| Compound | Space group | Theory | Result |
|---|---|---|---|
| Fr2YZn3F12 | No. 166 | ML-DFT (r2SCAN) | figure of merit ρ0λ 78 ×10⁻¹⁶ Ω m² |
| Ba2MgPoS5 | No. 36 | ML-r2SCAN+rVV10 | estimated electronic band gap Eg with SOC included 1.21 eV |
| NpUAg2O6 | P21/c | ML-r2SCAN+U | stiffness matrix element C44 40.4 GPa |
| FrRbSr2Y2F12 | No. 163 | ML-r2SCAN+rVV10 | me* in the ab plane 0.57 m_e |